Task: estimate the ML-r²SCAN+rVV10 result for CaLaAsS (R3m) (remark: without LO-TO splitting).
Answer: highest optical phonon frequency at Γ 237 cm^-1

Q: What does ML-r2SCAN meta-GGA give for Ba2Cu2S3 (No. 176)?
A: The ΔEf is -1.45 eV/atom.